Surrogate-model predictions for materials that may not exist (not calculations):

ZnBe3Te4 (P4_2/mnm, #136), neutral tellurium vacancy, Te-rich by ML-HSE06 -> E_f 3.48 eV
CdAl4Sb2O12 (100) (I4/m, #87), from the bulk band edges by ML-r2SCAN -> IP 7.66 eV
SmTmRh4BrClO8 (P-1, #2) by ML-r2SCAN -> effective mass of electrons 1.00 mₑ
vacancy-ordered double perovskite cesium zirconium iodide by ML-r2SCAN+rVV10 -> effective mass of electrons 1.55 mₑ
ordered K0.5Na0.5TaO3 (R3, #146), at 300 K by ML-r2SCAN -> lattice thermal conductivity κ_l in the absence of isotopic disorder 4.2 W/m-K
Be2GaGeP (100) (P2_1/m, #11) by ML-r2SCAN+rVV10 -> E_surf 0.70 J m-2
ordered Ga0.5Al1.5Te3 (P-1, #2), neutral aluminum vacancy, Al-rich by ML-r2SCAN+rVV10 -> E_f 2.49 eV
Ni host with Sb solute at T = 850 K by ML-r2SCAN -> ΔG_seg (bulk → GB) -0.72 eV
amorphous La87Zr13 oxynitride with 18% N by ML-r2SCAN+rVV10 (remark: a learned potential made the glass) -> formation energy -3.24 eV atom⁻¹
Ir(001)/PbWO4(101) by ML-r2SCAN+rVV10 with HSE06 band edges -> E_c − E_F at the interface 2.37 eV
HfTe5AuSe (P2_1/m, #11) by ML-vdW-DF-cx -> E_form -0.33 eV atom⁻¹
amorphous 28.1Nb2O5·35.3BaO·34TiO2·2.6Ta2O5 by ML-r2SCAN+rVV10 (remark: a learned potential made the glass) -> material density 4.81 g/cm³